# Approximate values from a learned model for possibly hypothetical materials (not simulated directly)

Calculations on Li$_5$SbO$_5$ in C2/m with ML-r²SCAN+SOC yield a spin splitting ΔE$_{VB}$ of 0.00 meV.

With ML-r²SCAN+SOC, we obtain for C$_{12}$H$_{20}$W$_2$O in P2$_1$ a spin splitting ΔE$_{VB}$ of 12.08 meV.

With ML-r²SCAN+SOC, we obtain for K$_4$Ca$_2$SnH$_4$ in Cc a spin splitting ΔE$_{VB}$ of 0.94 meV.

Calculations on Na$_2$Sr$_3$CeS$_6$ in C2/m with ML-r²SCAN+SOC yield a spin splitting ΔE$_{VB}$ of 0.00 meV.

With ML-r²SCAN+SOC, we obtain for YBeAlO$_4$ in P$\bar{1}$ a spin splitting ΔE$_{VB}$ of 0.00 meV.

Calculations on Ti$_3$SeBr$_7$ in P3 with ML-r²SCAN+SOC yield a spin splitting ΔE$_{VB}$ of 5.26 meV.

Calculations on KInCl4 in I41/a with ML-r²SCAN+SOC yield a spin splitting ΔE$_{VB}$ of 0.00 meV.

With ML-r²SCAN+SOC, we obtain for trigonal BiIr₃S₆ in P3̄1c, no. 163 a spin splitting ΔE$_{VB}$ of 0.00 meV.

With ML-r²SCAN+SOC, we obtain for BiZr$_7$W$_{16}$O$_{64}$ in R3 a spin splitting ΔE$_{VB}$ of 0.00 meV.

With ML-r²SCAN+SOC, we obtain for Fr$_2$CsLiH$_4$ in R$\bar{3}$m a spin splitting ΔE$_{VB}$ of 0.00 meV.

Calculations on Rb$_4$Na$_2$Pt$_3$O$_9$ in P6$_3$/mcm with ML-r²SCAN+SOC yield a spin splitting ΔE$_{VB}$ of 0.00 meV.

Calculations on Li$_6$YBMo$_9$Se$_3$S$_{12}$ in P2 with ML-r²SCAN+SOC yield a spin splitting ΔE$_{VB}$ of 1.45 meV.

Calculations on Fr2PtBrCl3 in Amm2 with ML-r²SCAN+SOC yield a spin splitting ΔE$_{VB}$ of 0.23 meV.

Calculations on SrZnY$_2$O$_5$ in C2 with ML-r²SCAN+SOC yield a spin splitting ΔE$_{VB}$ of 0.11 meV.

Calculations on Sn$_2$B$_2$O$_5$ in P1 with ML-r²SCAN+SOC yield a spin splitting ΔE$_{VB}$ of 2.04 meV.

Calculations on Cs$_2$RbAg$_6$AsP$_2$Se$_{12}$ in Cc with ML-r²SCAN+SOC yield a spin splitting ΔE$_{VB}$ of 3.80 meV.

With ML-r²SCAN+SOC, we obtain for Sr$_6$CaZn$_2$As$_3$P$_3$ in Cc a spin splitting ΔE$_{VB}$ of 0.03 meV.

Calculations on La$_3$Ga$_3$Al$_2$SnO$_{14}$ in P321 with ML-r²SCAN+SOC yield a spin splitting ΔE$_{VB}$ of 11.02 meV.

With ML-r²SCAN+SOC, we obtain for Cs$_3$Cd$_2$GeF$_9$ in P$\bar{3}$m1 a spin splitting ΔE$_{VB}$ of 0.00 meV.

Calculations on Cu3BaGe2 in Fdd2 with ML-r²SCAN+SOC yield a spin splitting ΔE$_{VB}$ of 1.07 meV.

Calculations on BaCl$_4$ in P$\bar{1}$ with ML-r²SCAN+SOC yield a spin splitting ΔE$_{VB}$ of 0.00 meV.

With ML-r²SCAN+SOC, we obtain for C$_7$H$_{10}$S$_2$ in Fdd2 a spin splitting ΔE$_{VB}$ of 0.02 meV.

Calculations on CsKBa$_6$Bi$_6$O$_{24}$ in R3 with ML-r²SCAN+SOC yield a spin splitting ΔE$_{VB}$ of 0.06 meV.

Calculations on Cu$_2$AlTe$_2$I in I$\bar{4}$m2 with ML-r²SCAN+SOC yield a spin splitting ΔE$_{VB}$ of 0.12 meV.

With ML-r²SCAN+SOC, we obtain for MgBi$_2$Te$_4$ in R$\bar{3}$m a spin splitting ΔE$_{VB}$ of 0.00 meV.

With ML-r²SCAN+SOC, we obtain for CaLa4AgO8 in Cmmm a spin splitting ΔE$_{VB}$ of 0.00 meV.

With ML-r²SCAN+SOC, we obtain for RbNaCe$_2$O(AsO$_4$)$_2$ in Pnma a spin splitting ΔE$_{VB}$ of 0.00 meV.

With ML-r²SCAN+SOC, we obtain for C$_{14}$H$_{17}$N$_3$O$_4$ in P$\bar{1}$ a spin splitting ΔE$_{VB}$ of 0.00 meV.

Calculations on SrZr$_6$O$_2$F$_{22}$ in P6$_3$mc with ML-r²SCAN+SOC yield a spin splitting ΔE$_{VB}$ of 0.02 meV.

With ML-r²SCAN+SOC, we obtain for CaAuF$_5$ in P$\bar{1}$ a spin splitting ΔE$_{VB}$ of 0.00 meV.

With ML-r²SCAN+SOC, we obtain for Mg$_2$SbO$_2$(AsO$_4$) in Cmcm a spin splitting ΔE$_{VB}$ of 0.00 meV.

Calculations on Ca$_3$Sr$_2$Cl$_{10}$ in R$\bar{3}$m with ML-r²SCAN+SOC yield a spin splitting ΔE$_{VB}$ of 0.00 meV.